Estimates for ideal, clean interfaces

ML-predicted r²SCAN+rVV10 gives R-3m PtCoO2(0001) on P4/mbm Ta3B2(110) a work of separation of 7.04 J/m2.
ML-predicted r²SCAN+rVV10 gives Cmc21 MoP2(111) on P63/mmc Ti(10-10) a work of separation of 4.39 J/m2.
ML-predicted r²SCAN+rVV10 predicts that a RbCl(100) [Fm3̄m]/MgCN₂(011̄2) [R3̄m] junction has a work of separation of 0.29 J/m2.
ML-predicted r²SCAN+rVV10 gives a ScTaO₄(111̄) [P2/c]/CdSe(101̄0) [P6₃mc] junction a work of separation of 0.54 J/m2.
ML-predicted r²SCAN+rVV10 gives a Nb₃Au(100) [Pm3̄n]/MoP₂(010) [Cmc2₁] junction a work of separation of 3.6 J/m2.
ML-predicted r²SCAN+rVV10 gives a Ru(101̄0) [P6₃/mmc]/NbP(101) [I4₁md] junction a work of separation of 4.49 J/m2.
ML-predicted r²SCAN+rVV10 gives an YSi₂(101̄0) [P6/mmm]/MoO₂(010) [P2₁/c] junction a work of separation of 1.94 J/m2.
ML-predicted r²SCAN+rVV10 gives Cmcm HfGe2(010) on Cmc21 Sr2Nb2O7(010) (remark: this method failed a lab check: work of separation) a work of separation of 1.93 J/m2.
ML-predicted r²SCAN+rVV10 gives a Bi₂GeO₅(100) [Cmc2₁]/GaAs(110) [F4̄3m] junction a work of separation of 1.13 J/m2.
ML-predicted r²SCAN+rVV10 gives a Ti₅Se₄(100) [I4/m]/MgBr₂(0001) [P3̄m1] junction (remark: this method failed a lab check: work of separation) a work of separation of 0.21 J/m2.
ML-predicted r²SCAN+rVV10 gives Au(111) on a polar orthorhombic hafnia-structured ZrO₂(100) substrate (remark: this method failed a lab check: a work of adhesion's change between two substrates) a work of separation of 0.71 J/m2.
ML-predicted r²SCAN+rVV10 gives a Ta₅N₆(0001) [P6₃/mcm]/BN(0001) [P6₃/mmc] junction (remark: this method failed a lab check: work of separation) a work of separation of 1.05 J/m2.
ML-predicted r²SCAN+rVV10 predicts that a Sr₂Ge(100) [Pnma]/ZnSb₂O₆(101) [P4₂/mnm] junction has a work of separation of 2.72 J/m2.
ML-predicted r²SCAN+rVV10 predicts that a NbTe₂(201̄) [C2/m]/NbPd₃(101) [I4/mmm] junction has a work of separation of 2.26 J/m2.
ML-predicted r²SCAN+rVV10 gives a Si(111) [Fd3̄m]/Ca₄P₂O(001) [I4/mmm] junction a work of separation of 1.36 J/m2.
ML-predicted r²SCAN+rVV10 gives a TaB₂(101̄1) [P6/mmm]/MgTe(101̄0) [P6₃mc] junction (remark: this method failed a lab check: work of separation) a work of separation of 0.82 J/m2.